CdGa2SeS3 (space group P1) / ML-DFT-r2SCAN / elastic stiffness constant C44: 33 GPa
Sc3CaRu (space group R-3m) / ML-DFT-r2SCAN / elastic stiffness constant C44: 19 GPa
Pm6Sc2In4Co9 (space group R-3m) / ML-DFT-r2SCAN / elastic stiffness constant C44: 36 GPa
Ti3Ga (space group I-4) / ML-DFT-r2SCAN / elastic stiffness constant C44: 63 GPa
V5Ta4Au (space group P4/mmm) / ML-DFT-r2SCAN / elastic stiffness constant C44: 57 GPa
NaCa3Gd(PO4)3F (space group P-3) / ML-DFT-r2SCAN / elastic stiffness constant C44: 44 GPa
PdInSe2 (space group Cc) / ML-DFT-r2SCAN / elastic stiffness constant C44: 17 GPa
ZnGeSbAs (space group Cc) / ML-r2SCAN+rVV10 / elastic stiffness constant C44: 47 GPa
MnNi3Al4 (space group Cmmm) / ML-DFT-r2SCAN / elastic stiffness constant C44: 119 GPa
Ti3Nb3B4 (space group Amm2) / ML-DFT-r2SCAN / elastic stiffness constant C44: 164 GPa
La4Si9Ge3Pd4 (space group I4mm) / ML-DFT-r2SCAN / elastic stiffness constant C44: 52 GPa
In2SiF6 (space group P-3m1) / ML-DFT-r2SCAN / elastic stiffness constant C44: 7 GPa